At the ML-r2SCAN level, amorphous Si–W–O (22.3 at.% Si, 8.3 at.% W and 69.4 at.% O) (remark: a learned potential made the glass) shows a static dielectric constant ε0 of 5.14.

According to ML-r2SCAN, amorphous W–O–N (26.4 at.% W, 62.6 at.% O and 11 at.% N) (remark: a learned potential made the glass) has a static dielectric constant ε0 of 13.8.

At the ML-r2SCAN level, amorphous In–Si–Mg–W–O (24.7 at.% In, 6 at.% Si, 3.4 at.% Mg, 3.4 at.% W and 62.5 at.% O) (remark: a learned potential made the glass) shows a static dielectric constant ε0 of 13.9.

At the ML-r2SCAN level, amorphous Cu78Ca22 oxynitride with 62% N (remark: a learned potential made the glass) shows a static dielectric constant ε0 of 15.0.

According to ML-r2SCAN, amorphous Sb15As4S64Ge17 (remark: a learned potential made the glass) has a static dielectric constant ε0 of 9.8.

At the ML-r2SCAN level, amorphous Ta–Ti–Hf–O (19.8 at.% Ta, 5.7 at.% Ti, 4.5 at.% Hf and 70 at.% O) (remark: a learned potential made the glass) shows a static dielectric constant ε0 of 20.0.

At the ML-r2SCAN level, amorphous Si–Mg–B–O (28.4 at.% Si, 3.9 at.% Mg, 2.8 at.% B and 64.9 at.% O) (remark: a learned potential made the glass) shows a static dielectric constant ε0 of 4.30.

According to ML-r2SCAN, amorphous In–Zn–P–O (18.6 at.% In, 11.2 at.% Zn, 8.9 at.% P and 61.3 at.% O) (remark: a learned potential made the glass) has a static dielectric constant ε0 of 12.3.

At the ML-r2SCAN level, amorphous SiB₁.₂₈₆C₁.₃₈₁N₁.₀₉₅ (2.129 g/cc) (remark: a learned potential made the glass) shows a static dielectric constant ε0 of 8.9.

According to ML-r2SCAN, amorphous Sn38Ga34In28 oxide (remark: a learned potential made the glass) has a static dielectric constant ε0 of 14.2.

At the ML-r2SCAN level, amorphous B40P32Al28 oxide (remark: a learned potential made the glass) shows a static dielectric constant ε0 of 4.32.

According to ML-r2SCAN, amorphous B74Dy17S9 oxynitride with 20% N (remark: a learned potential made the glass) has a static dielectric constant ε0 of 6.82.